Estimates, from a fitted model

For each compound: ML-estimated modulus of rigidity [GPa]; ML-estimated Young's modulus [GPa]
MgSi6 54 134
TaGeAu 57 158
hexagonal strontium diboride [P6/mmm] 80 186
Ca3GeB6S13 25 63
Ca0.37Sr0.37Ni0.18Mg0.08Al1.99O4 51 131
InAl2F9 44 89
Ti0.88Ga0.12 52 137
EuTi2S2(PS4)2 16 40.8
ordered Y3Ge0.5Si0.5C2 63 154
Ge0.2SbIn0.8 22 55
Zn2Si 51 125
selenium tetrafluoride 7.0 17.9
DyIn5Fe 37 95
Ba0.92Ni4Si8.1Sr3.9 47 116
Cu3Pb 34 93
tungsten monoxide 120 299